Surrogate-model predictions for materials that may not exist:

| Compound | Space group | Theory | Remark | Result |
|---|---|---|---|---|
| AgGaP2Se6 | P-31c | ML-r2SCAN+rVV10 | - | electron effective mass 0.201 electron masses |
| GaAs1−xPx (x = 0.0625)/GaAs0.0625P0.8125Sb0.125 interface on InP(001) | - | ML-HSE06 with spin–orbit coupling | this method failed a lab check | electron barrier from the first layer into the second 0.18 eV |
| BiGeF5 | P1, #1 | ML-r2SCAN | without LO-TO splitting | highest zone-center phonon 540 cm⁻¹ |
| Fe8Al | R-3 | ML-r2SCAN | - | shear modulus 73 GPa |